Surrogate-model predictions

Calculations on C(Al)-Zr(Al) in theta-aluminium oxide with estimated HSE06 yield a binding energy of the complex for C(Al)[−] + Zr(Al)[−] -> (C(Al)-Zr(Al))[2−] (energy cost of separating the pair) of 2.13 eV. With ML-estimated HSE06, we obtain for Ca(Zn)-Zn(Ga) in monoclinic indium gallium zinc oxide (InGaZnO4) (P2/m, no. 10) (an ordered alloy) a binding energy of the complex for neutral defects (energy cost of separating the pair) of 0.09 eV. Calculations on interstitial S (S(i)) diffusion in wurtzite gallium(III) nitride (P63mc, no. 186) (q=+2) with surrogate r2SCAN yield a migration barrier of 1.3 eV. With ML-HSE06, we obtain for As on O's site next to interstitial K in HfZrO4 (Pc) (an ordered alloy) a binding energy of the complex for neutral defects (energy cost of separating the pair) of 3.39 eV. Calculations on N(i)-Na(i) in 2H-molybdenum(IV) sulfide with ML-HSE06 yield a binding energy of the complex for neutral defects (energy cost of separating the pair) of 1.43 eV. Calculations on Sc(In)-Cu(i) in bixbyite indium sesquioxide with estimated HSE06 (remark: shallow levels aren't counted) yield a charge-state transition level (3+/2+) referenced to the VBM of 0.23 eV. Calculations on interstitial vanadium diffusion in monoclinic hafnium dioxide (P21/c, no. 14) (q=+2) with ML-r2SCAN yield a migration barrier of 2.82 eV. Calculations on Va(Zn)-Na(i) in cubic zinc telluride (ZnTe) (F-43m, no. 216) with ML-estimated HSE06 yield a binding energy of the complex for neutral defects (energy cost of separating the pair) of 2.59 eV. Calculations on Nb(Si)-Va(Si) in c-elemental silicon with surrogate HSE06 yield a binding energy of the complex for Nb(Si)[+] + Va(Si)[−] -> (Nb(Si)-Va(Si))[0] (energy cost of separating the pair) of 2.04 eV. With surrogate HSE06, we obtain for Al on Si's site next to Cl on Si's site in 4H-SiC (P63mc) a binding energy of the complex for neutral defects (energy cost of separating the pair) of 2.71 eV. Calculations on Sn(W)-Va(Se) in 2H-tungsten(IV) selenide with surrogate HSE06 (remark: shallow levels aren't counted) yield a charge-state transition level (0/−) referenced to the VBM of 0.24 eV. Calculations on Zr(Ga)-Mn(i) in 3C-gallium(III) phosphide with ML-estimated HSE06 yield a binding energy of the complex for Zr(Ga)[0] + Mn(i)[0] -> (Zr(Ga)-Mn(i))[0] (energy cost of separating the pair) of 0.76 eV. With ML-HSE06, we obtain for a pair made of a Mg dopant on an Al site and the vanadium interstitial in w-aluminium nitride (remark: shallow levels aren't counted) a charge-state transition level (0/−) referenced to the VBM of 4.8 eV. With ML-predicted HSE06, we obtain for Ca(Al)-In(Al) in zinc-blende aluminium arsenide (F-43m, no. 216) a binding energy of the complex for Ca(Al)[+] + In(Al)[0] -> (Ca(Al)-In(Al))[+] (energy cost of separating the pair) of 0.01 eV. Calculations on Ba(Mg)-Mn(i) in cubic magnesia (MgO) (Fm-3m, no. 225) with ML-predicted HSE06 (remark: shallow levels aren't counted) yield a charge-state transition level (3+/2+) referenced to the VBM of 1.7 eV. Calculations on Ge(C)-Ni(i) in cubic carbon (C) (Fd-3m, no. 227) with ML-estimated HSE06 yield a binding energy of the complex for Ge(C)[0] + Ni(i)[−] -> (Ge(C)-Ni(i))[−] (energy cost of separating the pair) of 0.63 eV. With surrogate HSE06, we obtain for Y(Hf)-Va(Si) in hafnon (hafnium orthosilicate) a binding energy of the complex for Y(Hf)[−] + Va(Si)[2+] -> (Y(Hf)-Va(Si))[+] (energy cost of separating the pair) of 1.22 eV. Calculations on F(O)-Nb(Ge) in rutile germanium oxide with ML-HSE06 yield a binding energy of the complex for F(O)[+] + Nb(Ge)[+] -> (F(O)-Nb(Ge))[2+] (energy cost of separating the pair) of -0.4 eV. With ML-estimated HSE06, we obtain for C(N)-Y(Si) in orthorhombic disilicon dinitride oxide (Si2N2O) (Cmc21, no. 36) a binding energy of the complex for C(N)[−] + Y(Si)[−] -> (C(N)-Y(Si))[2−] (energy cost of separating the pair) of -1.28 eV. With estimated HSE06, we obtain for Mg(Ga)-Zr(Ga) in zinc-blende gallium(III) arsenide a binding energy of the complex for EF = Ev + Eg/2 (energy cost of separating the pair) of 0.3 eV. Calculations on C(P)-I(P) in zinc-blende indium(III) phosphide (F-43m, no. 216) with ML-estimated HSE06 yield a binding energy of the complex for C(P)[−] + I(P)[2+] -> (C(P)-I(P))[+] (energy cost of separating the pair) of 0.6 eV. Calculations on interstitial Sn (Sn(i)) diffusion in β-trisilicon tetranitride (P63/m, no. 176) (q=+4) with ML-estimated r2SCAN yield a migration barrier of 0.58 eV. Calculations on Cl(O)-Ti(Sn) in α-stannous oxide with ML-predicted HSE06 yield a binding energy of the complex for Cl(O)[+] + Ti(Sn)[0] -> (Cl(O)-Ti(Sn))[+] (energy cost of separating the pair) of 0.08 eV. Calculations on Zr(La)-Cl(i) in hexagonal lanthanum(III) oxide with ML-estimated HSE06 yield a binding energy of the complex for Zr(La)[+] + Cl(i)[+] -> (Zr(La)-Cl(i))[2+] (energy cost of separating the pair) of 0.44 eV. With estimated HSE06, we obtain for Ag(Cd)-Va(Cd) in zinc-blende cadmium(II) telluride a binding energy of the complex for neutral defects (energy cost of separating the pair) of 0.37 eV. With estimated HSE06, we obtain for Br on O's site next to C on O's site in alpha-quartz SiO2 (P3221) (remark: shallow levels aren't counted) a charge-state transition level (−/3−) referenced to the VBM of 7.67 eV. Calculations on interstitial S (S(i)) diffusion in bixbyite yttrium(III) oxide (Ia-3, no. 206) (q=+2) with ML-predicted HSE06 yield a migration barrier of 1.65 eV. With estimated HSE06, we obtain for W(Zr)-Y(Zr) in baddeleyite (zirconium oxide) a binding energy of the complex for W(Zr)[0] + Y(Zr)[−] -> (W(Zr)-Y(Zr))[−] (energy cost of separating the pair) of 0.11 eV. With ML-HSE06, we obtain for Li(i)-Li(i) in diamond-cubic germanium a binding energy of the complex for EF = Ev + Eg/2 (energy cost of separating the pair) of -0.24 eV. Calculations on Ba on Cu's site next to a vacancy of O in Cu2O (Pn-3m) with ML-HSE06 yield a binding energy of the complex for Ba(Cu)[+] + Va(O)[0] -> (Ba(Cu)-Va(O))[+] (energy cost of separating the pair) of 0.25 eV. Calculations on Mg on Ti's site next to Y on Ti's site in tetragonal SrTiO3 (I4/mcm) with estimated HSE06 yield a binding energy of the complex for Mg(Ti)[0] + Y(Ti)[−] + h⁺ -> (Mg(Ti)-Y(Ti))[0] (energy cost of separating the pair) of 0.32 eV. With ML-predicted HSE06, we obtain for Te(O)-O(i) in beta-gallia (C2/m, no. 12) (remark: shallow levels aren't counted) a charge-state transition level (4+/3+) referenced to the VBM of 0.91 eV.